At the ML-r2SCAN+rVV10 level, C2/c Y2GeO5(20-1) on P63/mmc CaIn2P2(0001) (remark: this method failed a lab check) shows a work of separation (WoS) of 1.03 J/m2.

According to ML-HSE, triclinic Hf$_4$Be$_3$Sb$_3$Au$_3$Se$_{16}$ [P-1] has a predicted E$_{gap}$ of 1.37 eV.

According to ML-r²SCAN, orthorhombic Ta$_3$Al intermetallic [Cmmm] has a shear modulus of 74 GPa.

According to ML-r2SCAN+rVV10, the Cu(001)/TiO2-terminated BaTiO$_3$(001) interface (remark: this method failed a lab check) has an interfacial cleavage energy of 1.39 J/m2.

At the ML-HSE level, a (10-11)-oriented surface of rhombohedral cadmium nickel oxide (Cd$_4$NiO$_6$) [R-3c] (from the bulk band edges) shows a valence band maximum below the vacuum level of 6.47 eV.

At the ML-r2SCAN+rVV10 level, R3m KNO3(11-20) on P-4m2 InGaSb2(100) [zincblende (110)] (remark: this method failed a lab check) shows a work of separation (WoS) of 0.26 J/m2.

According to ML-r2SCAN+rVV10, a (0001)-oriented rhombohedral LuGeTe$_3$ surface [R-3] has a surface energy per unit area of 0.13 J/m2.

According to ML-r²SCAN, dilute-limit As incorporation in cubic Mn [Im-3m] has a ΔH$_{sol}$ (elemental solute reference) of -0.39 eV.

According to ML-r2SCAN, quasi-harmonic to first order, monoclinic rubidium tantalum aluminum oxide (RbTa$_3$Al$_6$O$_{17}$) [P2$_1$] has a mean linear thermal expansion coefficient at 300 K from r2SCAN of 4.3 ×10⁻⁶ K⁻¹.

At the ML-r²SCAN level, PaPt2In [Pnma] shows a bulk modulus B$_0$ of 145 GPa.

According to an ML model of the study of adsorption in HSE06+D4 (starting from r2SCAN+rVV10's structures), a (211)-oriented surface of tetragonal copper cobalt germanide (Cu$_3$Co$_4$Ge) [I4/mmm] has a HSE06-D4 adsorption energy of CO of -2.10 eV.

According to ML-r2SCAN+rVV10 with HSE06 band edges, cubic Si(111) on a cubic SnTe(111) substrate has a ΔE$_v$ (Si relative to SnTe) of -0.59 eV.

According to ML-HSE06 with spin-orbit coupling, BaSnSb2 [I-42d] has a predicted E$_{gap}$ of 0.09 eV.

At the ML-r²SCAN level, a-SiO$_2$/(Th,U)O$_x$/a-HfO$_2$ (Th:U = 75:25 in the interlayer) (remark: a learned potential made the glass; this method failed a lab check; the HfO2 is largely crystalline) shows a V$_t$ shift of -0.297 V.

At the ML-r2SCAN with HSE06 band edges level, a magnesium antisite on the niobium site (Mg$_{Nb}$) in orthorhombic magnesium niobium oxide (MgNb$_2$O$_6$) [Pbcn] (remark: further charges may be stable) shows an acceptor ionization energy (0/−) of 1.71 eV.

According to an ML model of a dielectric-dependent hybrid with spin–orbit coupling, a β-Al$_{0.25}$In$_{0.25}$Ga$_{1.5}$O$_3$/β-(Al$_x$In$_{1-x}$)$_2$O$_3$ (x = 0.75) heterostructure, strained to β-Ga$_2$O$_3$ (−201) (remark: this method failed a lab check) has a ΔE$_c$ (β-Al$_{1.5}$In$_{0.5}$O$_3$ relative to β-Al$_{0.25}$In$_{0.25}$Ga$_{1.5}$O$_3$) of 0.89 eV.